LaSc$_{2}$SbN [No. 129] | ML-r2SCAN | Drude plasma frequency: 3.14 eV
NbZr$_{3}$N$_{4}$ [No. 221] | ML-r2SCAN, from the Fermi surface | average plasma frequency: 8.57 eV
Al4Zn2Ga4Fe [C2/m] | ML-r2SCAN | Drude plasma frequency: 4.36 eV
Hf$_{2}$PdGe [No. 123] | ML-r2SCAN | Drude plasma frequency: 4.88 eV
Mg$_{4}$Ru$_{5}$P$_{2}$ [No. 55] | ML-r2SCAN | Drude plasma frequency: 3.06 eV
MoPdRhSi [No. 189] | ML-r2SCAN | Drude plasma frequency: 3.08 eV
AgCuP [No. 216] | ML-r2SCAN, from the Fermi surface | average plasma frequency: 6.83 eV
LuScFe$_{2}$As$_{3}$ [No. 160] | ML-r2SCAN | Drude plasma frequency calculated with r2SCAN: 1.42 eV
Ta$_{2}$Al [No. 136] | ML-r2SCAN | Drude plasma frequency: 2.56 eV
WTiSi [No. 62] | ML-r2SCAN | Drude plasma frequency: 3.26 eV
La$_{3}$HfMg$_{8}$ [No. 160] | ML-r2SCAN | Drude plasma frequency: 2.33 eV
Dy$_{2}$Ir$_{3}$Ge$_{5}$ [No. 72] | ML-r2SCAN | Drude plasma frequency: 2.51 eV
Mo4Ir7As6 [Im-3m] | ML-r2SCAN | Drude plasma frequency: 2.35 eV
HfAlC [P1] | ML-r2SCAN | Drude plasma frequency: 3.35 eV
NdZn$_{5}$Co$_{3}$Ni$_{3}$ [No. 148] | ML-r2SCAN | Drude plasma frequency: 3.16 eV
Sr$_{7}$Ni$_{13}$ [No. 164] | ML-r2SCAN | Drude plasma frequency: 2.11 eV
SrLaPt$_{2}$In [No. 119] | ML-r2SCAN | Drude plasma frequency: 3.69 eV
WMo$_{4}$Rh$_{5}$ [No. 166] | ML-r2SCAN | Drude plasma frequency: 6.44 eV
Ti4Ni3Cu2 [C2/m] | ML-r2SCAN | Drude plasma frequency: 2.52 eV
AlZr6N4 [Cmcm] | ML-r2SCAN+rVV10 | Drude plasma frequency: 3.05 eV
La$_{4}$ZrS$_{7}$ [No. 12] | ML-r2SCAN | Drude plasma frequency: 2.10 eV
Y6ZnHf [P4/mmm] | ML-r2SCAN | Drude plasma frequency: 2.02 eV
W$_{2}$O [No. 194] | an ML model of the bands' velocities (r2SCAN, with PBEsol's spin-orbit correction) | Drude plasma frequency calculated with r2SCAN: 4.75 eV
CaLa$_{2}$Ga$_{12}$Cu$_{6}$Pt$_{2}$ [No. 129] | ML-r2SCAN | Drude plasma frequency: 4.67 eV
Y3Rh2Ru4 [C2/m] | ML-r2SCAN | Drude plasma frequency: 3.09 eV
Ni3PtGe4 [Pm] | ML-r2SCAN | Drude plasma frequency: 4.56 eV
SrNb$_{5}$Se$_{8}$ [No. 12] | ML-r2SCAN, from the Fermi surface | average plasma frequency: 1.59 eV
Mg$_{14}$Ta$_{5}$In$_{12}$ [No. 12] | ML-r2SCAN | Drude plasma frequency: 2.89 eV
Y3PdCu2 [Pmmm] | ML-r2SCAN | Drude plasma frequency: 4.66 eV
MgPd$_{2}$Si [No. 62] | ML-r2SCAN+rVV10 | Drude plasma frequency: 4.27 eV
Mo$_{3}$Ga$_{7}$ [No. 229] | ML-r2SCAN | Drude plasma frequency: 3.35 eV
K$_{2}$Rb$_{4}$Ce$_{3}$Ru$_{3}$O$_{18}$ [No. 164] | ML-r2SCAN | Drude plasma frequency: 0.66 eV